Wherever a method is named below, the value is a machine-learned estimate of what it would give, not a calculation or measurement. Some random noise has been added.

With the ML-predicted HSE06 functional, the E_b for neutral pair from neutral constituents (isolated defects minus complex) for the boron-phosphorus pair (B_{i}–P_{O}) in bromellite (BeO) works out to 6.6 eV.
In the case of As on Zr's site next to B on Zr's site in monoclinic ZrO2 (P21/c), the complex binding energy (neutral defects, positive means attraction) from ML-predicted HSE06 is 3.9 eV.
In the case of a bismuth-for-aluminum substitution adjacent to palladium at an interstitial site in rhombohedral lanthanum aluminate, the binding energy (positive if they attract) (between neutral defects) from ML-predicted HSE06 is 1.4 eV.
Note that the ML-predicted HSE06 binding energy of the complex for neutral pair from neutral constituents (energy released on pairing) for a Si-for-F substitution paired with vanadium at an interstitial site in cubic CaF2 is about 2.70 eV.
For a vacancy of O next to Fe on Sc's site in cubic Sc2O3 (Ia-3), ML-predicted HSE06 gives the E_b (neutral pair from neutral constituents, isolated defects minus complex) as 1.3 eV.
For the carbon–carbon complex (C_i–C_Cu) in cuprite (cuprous oxide), the binding energy Eb (neutral pair from neutral constituents, energy released on pairing) at the ML-predicted HSE06 level of theory is about 1.2 eV.
Within ML-predicted HSE06, the binding energy (positive if they attract) (between neutral defects) for the Si–Ti complex (Si_Se–Ti_i) in zinc selenide (ZnSe) comes to about 4.5 eV.
The ML-predicted HSE06 value of the binding energy (neutral pair from neutral constituents, isolated defects minus complex) for the Ni–Co complex (Ni(Ga)–Coᵢ) in beta-Ga₂O₃ (C2/m) is 1.51 eV.
Entry for an adsorbed Fe atom in the first coordination shell of one Ta atom adsorbed on the sheet in ML WSe2: ML-predicted HSE06 binding energy (separated minus paired, all defects neutral) = 0.7 eV.
With exchange and correlation described by ML-predicted HSE06, the binding energy (positive if they attract) (between neutral defects) for a defect pair of interstitial iron and rhenium at the aluminum position in θ-Al$_2$O$_3$ (#12) is 2.7 eV.
Density functional theory with ML-predicted HSE06 puts the complex binding energy (sum of the two neutral formation energies minus that of the neutral pair) for a complex of an extra Hf atom on the monolayer and Be occupying one W site at nearest-neighbour separation in ML WS2 at about 5.2 eV.
If you need the pair binding energy for neutral defects (positive means attraction) for a carbon–sulfur defect pair (C(As)–S(As)) in zinc-blende aluminum arsenide (F-43m), ML-predicted HSE06 gives about 1.9 eV.
